Estimated by a model fitted to DFT

ML-predicted r2SCAN+rVV10 run on cubic MgCu2 (110) with a hexagonal Mg (0001) overlayer finished: W_sep = 2.12 J/m²
ML-predicted r2SCAN+rVV10 run on tetragonal Mo3B2 (201) with a rhombohedral PtCoO2 (01-12) overlayer finished: W_sep = 3.38 J/m²
ML-predicted r2SCAN+rVV10 run on Fm-3m Cu(100) on Pm-3m LaCd(100) finished: W_sep = 2.48 J/m²
ML-predicted r2SCAN+rVV10 run on cubic MgAg (100) with a hexagonal YSi2 (11-20) overlayer finished: W_sep = 1.55 J/m²
ML-predicted r2SCAN+rVV10 run on rhombohedral SmSI (0001) with a cubic LuIr2 (111) overlayer (remark: this method failed a lab check: work of separation) finished: W_sep = 0.85 J/m²
ML-predicted r2SCAN+rVV10 run on hexagonal Pd2Ge (11-21) with an orthorhombic RuB2 (001) overlayer finished: W_sep = 3.34 J/m²
ML-predicted r2SCAN+rVV10 run on F-43m DyNiSb(110) on Pnma GeS(100) finished: W_sep = 1.07 J/m²
ML-predicted r2SCAN+rVV10 run on tetragonal Mo2B (211) with an orthorhombic W2C (010) overlayer finished: W_sep = 5.33 J/m²